Compound  Space group  Case  Functional  Result
1L-antimonene/TaN(110) interface  -  -  ML-r2SCAN+rVV10  unrelaxed work of adhesion 2.48 J m-2
Hf4Ni9Si5  R-3m, no. 166  (01-18) facet  ML-DFT (r2SCAN)  γ_surf 2.25 J m-2
BaP2TeO8  C2/m  -  ML-DFT (r2SCAN)  shear modulus G 29.2 GPa
LaCeO3  Pnma, no. 62  lanthanum vacancy migration, ion charge: 3, path: the easiest  ML-r2SCAN on a learned potential's paths  Em 2.16 eV